formula & symmetry & theory & maximum ρλ over the transport axes [×10⁻¹⁶ Ω m²] \\
\hline
Pt₇Al₈Mn₂Sr & R3 & ML-r²SCAN & 39 \\
Y4NSe2P & P4/mmm & ML-r²SCAN & 34 \\
NiRh₄TeGa₂ & P4/mmm & ML-r²SCAN & 37 \\
Ti8SnAs2 & C2/m & ML-r²SCAN & 51 \\
Mg₃Co₄Ta & P4mm & ML-r²SCAN & 52 \\
Co₇Mn₄Ca₄Ge₈C₂ & P3m1 & ML-r²SCAN & 107 \\
LaAlIn & P63/mmc & ML-r²SCAN & 33 \\
V4GeBPd9Pt9 & P4/mmm & ML-r²SCAN & 36 \\